Surrogate-model predictions

| compound | method | remark | W_sep [J m⁻²] |
|---|---|---|---|
| BaNb4O6(001) (P4/mmm) deposited on NdGa2(10-12) (P6/mmm) | ML-estimated r2SCAN+rVV10 | - | 2.08 |
| HfIr3(100) (Pm-3m) deposited on RuS2(100) (Pa-3) | ML-estimated r2SCAN+rVV10 | this method failed a lab check: work of separation | 3.52 |
| Re(10-10) (P6_3/mmc) deposited on GaN(11-20) (P6_3mc) | ML-estimated r2SCAN+rVV10 | this method failed a lab check: work of separation | 2.82 |
| InTaO4(010) (P2/c) deposited on CaGe2O5(010) (P-1) | ML-estimated r2SCAN+rVV10 | - | 1.1 |
| Li(111) (Im-3m) deposited on BN(111)A (F-43m) | ML-estimated r2SCAN+rVV10 | this method failed a lab check: work of separation | 2.14 |
| Pnma GaO2H(100) on I-42m Cu2HgSiTe4(110) | ML-estimated r2SCAN+rVV10 | - | 0.36 |
| IrGe4(10-10) (P3_121) deposited on Mo3B2(100) (P4/mbm) | ML-estimated r2SCAN+rVV10 | - | 3.59 |
| SiTe2(10-10) (P-3m1) deposited on SrTiO3(100) (Pm-3m) | ML-estimated r2SCAN+rVV10 | this method failed a lab check: work of separation | 0.38 |
| Pmmn CrSBr(001) on P63mc InN(10-10) | ML-estimated r2SCAN+rVV10 | - | 0.31 |
| R-3m Sb(0001) on Fm-3m Ir(111) | ML-estimated r2SCAN+rVV10 | - | 2.08 |
| Ti9Se2(100) (Pbam) deposited on Y2BiO2(101) (I4/mmm) | ML-estimated r2SCAN+rVV10 | - | 2.43 |
| Ni(111)/BaWO4(101) stack | ML-estimated r2SCAN+rVV10 | this method failed a lab check: a work of adhesion's change between two substrates | 0.69 |